Rough figures, taken from calculations and perturbed at random

{"compound": "monoclinic hafnium oxide", "space_group": "No. 14", "system": "defect pair of In on the Hf site and Ti on the Hf site (In_Hf–Ti_Hf)", "method": "approximate HSE06", "(2-/3-) triple acceptor level above the valence band [eV]": 5.2}
{"compound": "sapphire (alumina)", "system": "defect pair of La on the Al site and Zn on the Al site (La_Al–Zn_Al)", "method": "approximate HSE06", "complex binding energy for (La_Al–Zn_Al)^0 formed from La_Al^0 + Zn_Al^0 (> 0 is attractive) [eV]": 0.88}
{"compound": "monoclinic zirconia", "space_group": "No. 14", "system": "defect pair of Ca on the Zr site and Y on the Zr site (Ca_Zr–Y_Zr)", "method": "approximate HSE06", "remark": "the host may rearrange around Ca_Zr–Y_Zr(-1)", "(-/3-) transition level above the valence band [eV]": 1.68}